# Neural-network predictions for known or invented materials (not calculations)

With ML-r2SCAN+rVV10, we obtain for a film of Ta2Te3(20-1) (C2/m) on AlN(11-20) (P63mc), lattice match 2 (remark: this method failed a lab check) an ideal work of separation (W_sep) of 0.36 J/m². Calculations on SiNbSe4 [P2/m] with ML-r2SCAN+D4 yield a G-modulus of 21.1 GPa. With ML-r²SCAN, we obtain for BaCa4Au5 [P4/mmm] a plasma energy of 5.22 eV. With ML-r2SCAN+rVV10, we obtain for the YTaO4(010) (M′-fergusonite structure)–Pb(001) interface (remark: this method failed a lab check) a separation work of 0.33 J/m². With ML-r2SCAN+rVV10, we obtain for a film of ZrH2(101) (I4/mmm) on Si(100) (Fd-3m), lattice match 2 (remark: this method failed a lab check) an ideal work of separation (W_sep) of 2.11 J/m². With ML-r2SCAN+rVV10 with HSE06 band edges, we obtain for ML GaSe on a HfSiS electrode (remark: this method failed a lab check) a barrier height ΦBn of 1.40 eV. Calculations on Ca2Sn2AsP3 [C2] with ML-HSE06 with spin-orbit coupling where it matters, averaged at 300 K, over all directions yield an avg. mh* at the HSE06 level of 0.49 m₀. With ML-r2SCAN+rVV10, we obtain for a film of BaPd(111) (Cmcm) on CuAlS2(101) (I-42d) (remark: this method failed a lab check) an ideal work of separation (W_sep) of 1.37 J/m². With ML-RPBE, we obtain for CoRh(100) [Pmma] an Ead of H using RPBE of -0.40 eV. With ML-r2SCAN with hybrid band edges, we obtain for a-Sc0.8Ti0.2Se1.6/4H-SiC (remark: a learned potential made the glass; this method failed a lab check) an electron tunneling barrier of 0.12 eV. With ML-r2SCAN+rVV10, we obtain for Bi-La-Al-O-N glass (cation ratio Bi:La:Al = 69:24:7, N/(N+O) = 0.43) (remark: a learned potential made the glass) a Young modulus of 50.3 GPa. With ML-HSE06, we obtain for Ba4PS2 [Cmcm] a predicted band gap of 0.00 eV.